Surrogate-model predictions

We ran ML-r2SCAN+rVV10 on B2 TlCl(110) with a cubic K2Pt(111) overlayer and found that its work of separation is 0.6 J/m².
We ran ML-r2SCAN+rVV10 on hexagonal Be(0001) with a hexagonal LiPd(0001) overlayer and found that its work of separation is 3.3 J/m².
We ran ML-r2SCAN+rVV10 on Ir(001)/Al2SiO5(001) (remark: this method failed a lab check: a work of adhesion's change between two substrates) and found that its work of separation is 1.3 J/m².
When P-3m1 CaMg2N2(0001) on P63mc ZnO(0001)A is calculated with ML-r2SCAN+rVV10, the work of separation is 2.2 J/m².
We ran ML-r2SCAN+rVV10 on trigonal La2O2S(0001) with a cubic PtSn2(111) overlayer (remark: this method failed a lab check: work of separation) and found that its work of separation is 0.6 J/m².
We ran ML-r2SCAN+rVV10 on orthorhombic GdAlO3(110) with a CsCl-type ErMg(111) overlayer (remark: this method failed a lab check: work of separation) and found that its work of separation is 2.2 J/m².
When P63/mmc Ti3Al(10-10) on C2/m MgV2O6(10-1) is calculated with ML-r2SCAN+rVV10 (remark: this method failed a lab check: work of separation), the work of separation is 3.8 J/m².
We ran ML-r2SCAN+rVV10 on rhombohedral Fe2O3(01-12) with a hexagonal GaN(11-20) overlayer and found that its work of separation is 2.8 J/m².
We ran ML-r2SCAN+rVV10 on hexagonal ZnO(10-10) with a face-centered cubic Th(100) overlayer (remark: this method failed a lab check: work of separation) and found that its work of separation is 2.2 J/m².
We ran ML-r2SCAN+rVV10 on hexagonal TaSi2(10-11) with a ζ-Fe2N-type W2C(010) overlayer and found that its work of separation is 4.4 J/m².
We ran ML-r2SCAN+rVV10 on trigonal CaMg2N2(0001) with a hexagonal Ba4Ta2O9(0001) overlayer and found that its work of separation is 0.3 J/m².
We ran ML-r2SCAN+rVV10 on L12 NbRh3(110) with a hexagonal Ti(0001) overlayer and found that its work of separation is 5.6 J/m².